# Machine-learning estimates for known or invented materials (not calculations)

formula; symmetry; functional; remark; result
indium titanium molybdenum oxide InTiMoO6; No. 102; ML-r²SCAN+U; without LO-TO splitting; highest zone-center phonon frequency 811 cm⁻¹
PbSi3O8; No. 154; ML-r2SCAN; -; mean electron effective mass 1.06 electron masses
Ba2HfThSe6; Cmcm; ML-r²SCAN+rVV10; -; hole mass 0.85 m_e
monolayer MoSSe (Se side down) on RhTe2; -; ML-r²SCAN+rVV10 with HSE06 band edges; this method failed a lab check; electron barrier 1.19 eV
Ga2AsP–amorphous Ba0.9Al0.1O1.05 interface; -; ML-r²SCAN with hybrid band edges; "a learned potential made the glass; this method failed a lab check"; electron barrier 0.82 eV
CsRbSiO3; No. 12; ML-r2SCAN; -; hole mass 10.9 m_e
Zr10In3Mn3 intermetallic; No. 189; ML-r²SCAN+rVV10, quasi-harmonic to first order; -; mean linear thermal expansion at 300 K by r2SCAN 8.6 10⁻⁶/K
Ba0.5Sr0.5Hf0.25Sn0.75O3/AgNbO3 heterojunction on SrZr0.75Hf0.25O3(001); -; an ML model of a dielectric-dependent hybrid + SOC; this method failed a lab check; hole barrier from the first layer into the second -1.26 eV